Surrogate-model predictions

Within ML-r2SCAN+rVV10, Ti3AlC2(0001) on a ZrMo2(110) substrate is found to have an interfacial work of separation of 3.81 J/m².

Within ML-r2SCAN+rVV10, Ho(0001) on a RhSi(110) substrate is found to have an interfacial work of separation of 3.59 J/m².

Within ML-r2SCAN+rVV10, Nb(110) on a Ti9Se2(100) substrate is found to have an interfacial work of separation of 3.99 J/m².

Within ML-r2SCAN+rVV10, Ti2O3(0001) on a PdCu3(111) substrate is found to have an interfacial work of separation of 2.2 J/m².

Within ML-r2SCAN+rVV10, Im-3m Nb(100) on P4/nmm LaOCl(001) (remark: this method failed a lab check: work of separation) is found to have an interfacial work of separation of 0.76 J/m².

Within ML-r2SCAN+rVV10, ScGe(111) on an YNiSb(110) substrate (remark: this method failed a lab check: work of separation) is found to have an interfacial work of separation of 1.95 J/m².

Within ML-r2SCAN+rVV10, Ca2PI(0001) on a BaTe2(100) substrate is found to have an interfacial work of separation of 0.47 J/m².

P-3m1 Ti2O(0001) on Pm-3m ThTe(110) was studied in ML-r2SCAN+rVV10, where its interfacial work of separation equals 2.57 J/m².

Pm-3m NbIr3(111) on P21/c MoO2(100) was studied in ML-r2SCAN+rVV10, where its interfacial work of separation equals 2.79 J/m².

Within ML-r2SCAN+rVV10, Zr(10-11) on an InF3(10-14) substrate (remark: this method failed a lab check: work of separation) is found to have an interfacial work of separation of 3.94 J/m².

Within ML-r2SCAN+rVV10, P42/mnm TiO2(110) on Fm-3m K2PdCl6(111) is found to have an interfacial work of separation of 0.26 J/m².

Sb2Te(0001) on a Cu3Au(110) substrate was studied in ML-r2SCAN+rVV10, where its interfacial work of separation equals 1.34 J/m².